Estimated by a model fitted to DFT

{"compound": "m-HfO2", "system": "defect pair of a C-on-O substitution and an interstitial Co atom", "method": "ML-HSE06", "pairing energy (positive if bound) for neutral pair from neutral constituents [eV]": 3.17}